According to ML-r²SCAN, AgMn14Al (Amm2, #38) has an interband part of Im ε(ω) at a photon energy of 1.25 eV of 25.9.
At the ML-r²SCAN level, Mg8Ta7InB8 (R-3, #148) shows an interband part of Im ε(ω) at a photon energy of 1.25 eV of 31.1.
At the ML-r²SCAN level, Nb12SnPb3 (Cm) shows an interband part of Im ε(ω) at a photon energy of 1.25 eV of 34.7.
At the ML-r²SCAN level, Sc6RuBi2 (P-62m, #189) shows an interband part of Im ε(ω) at a photon energy of 1.25 eV of 23.9.
According to ML-r²SCAN, MgGa6Sn2 (C2/m, #12) has an interband part of Im ε(ω) at a photon energy of 1.25 eV of 68.
At the ML-r²SCAN+rVV10 level, Ta3Ir3Bi2 (P4/nmm, #129) shows an interband part of Im ε(ω) at a photon energy of 1.25 eV of 21.3.
At the ML-r²SCAN+rVV10 level, Na4Y4Bi11 (P4/mbm, #127) shows an interband part of Im ε(ω) at a photon energy of 1.25 eV of 23.9.
At the ML-r²SCAN level, Sc4BiSb3 (Pm-3m, #221) shows an interband part of Im ε(ω) at a photon energy of 1.25 eV of 17.5.
At the ML-r²SCAN level, Ba2Zn4AuGe3 (P-4m2, #115) shows an interband part of Im ε(ω) at a photon energy of 1.25 eV of 16.9.
According to ML-r²SCAN, Cr3Cu (C2/m) has an interband part of Im ε(ω) at a photon energy of 1.25 eV of 28.2.
At the ML-r²SCAN level, La8Ir2Pt3 (C2/m, #12) shows an interband part of Im ε(ω) at a photon energy of 1.25 eV of 27.0.
At the ML-r²SCAN level, Hf2Ta3Ru (P63/mmc, #194) shows an interband part of Im ε(ω) at a photon energy of 1.25 eV of 41.1.